Machine-learning estimates for known or invented materials:

crystal, space group, functional, predicted onset above band gap [eV]
Sr4B6O12S, I-43m, ML-r2SCAN shifted to the HSE06 gap, 0.092
BaTi4N6, "Cmcm, no. 63", ML-r2SCAN shifted to the HSE06 gap, 0.204
Rb2MnGeO4, "Cm, no. 8", ML-r2SCAN+U shifted to the HSE06 gap, 0.736
Gd3NbO7, "C2221, no. 20", ML-r2SCAN shifted to the HSE06 gap, 0.334
SrTeO3·H2O, "P21/c, no. 14", ML-r2SCAN+rVV10 shifted to the HSE06 gap, 0.111
Na2Sr3Ca3Ti2O12, Aem2, ML-r2SCAN shifted to the HSE06 gap, 0.273
CaS2, "I4/mmm, no. 139", ML-r2SCAN shifted to the HSE06 gap, 0.964
Na3Y9Ta2O12, "R-3, no. 148", ML-r2SCAN shifted to the HSE06 gap, 0.291
H11C15N17O16, "P21/c, no. 14", ML-r2SCAN+rVV10 shifted to the HSE06 gap, 0.062
ordered Ca0.5Ba0.5F2, "I4/mcm, no. 140", ML-r2SCAN shifted to the HSE06 gap, 0.273
Li7VO6, "R3, no. 146", ML-r2SCAN shifted to the HSE06 gap, 0.126
InSnI3, "R3c, no. 161", ML-r2SCAN+rVV10 shifted to the HSE06 gap, 0.108
BaGe2S5, "Fd-3m, no. 227", ML-r2SCAN+rVV10 shifted to the HSE06 gap, 0.281
H2NaPu2O7, "I4/mmm, no. 139", ML-r2SCAN shifted to the HSE06 gap, 0.246
BaNi3(CO3)4, "R32, no. 155", ML-r2SCAN+U shifted to the HSE06 gap, 0.219
Na2Tl2OI2, "I4/mmm, no. 139", ML-r2SCAN+rVV10 shifted to the HSE06 gap, 0.199